Estimates from a network trained on simulations (not calculations)

Formula; Space group; Method; Static permittivity
Ba2Ni2Sn7O12; Pbcn; ML-r²SCAN+U, with HSE06's ε∞; 14